Surrogate-model predictions

[ML-r2SCAN] bixbyite Y2O3, N in interstitial configuration with charge +1: migration barrier = 1.59 eV
[ML-r2SCAN] SiC, N_C with a neighbouring V_C in the -2 charge state, 4H: rate-limiting migration barrier = 3.73 eV
[ML-predicted r2SCAN] LaAlO3 (R-3c), interstitial Br atoms carrying total charge -1, rhombohedral: migration barrier = 1.19 eV
[estimated HSE06] Si (Fd-3m), Br_Si + V_Si complex [+2], diamond-cubic: migration barrier = 2.17 eV